Compound & Space group & Method & Work function [eV] \\
\hline
orthorhombic MoCrC(010) surface & No. 18 & ML-r2SCAN meta-GGA & 4.11 \\
orthorhombic MoCoNi₆(021) surface & No. 38 & ML-r2SCAN meta-GGA & 4.80 \\